Estimates for ideal, clean interfaces

ML-estimated r2SCAN+rVV10 run on BaCu2S2 (001) [Pnma] on BP (110) [F-43m] finished: work of separation W_sep = 1.6 J m-2
ML-estimated r2SCAN+rVV10 run on I4/mcm W2B(101) on Cmcm Y3Ge4(001) finished: work of separation W_sep = 3.6 J m-2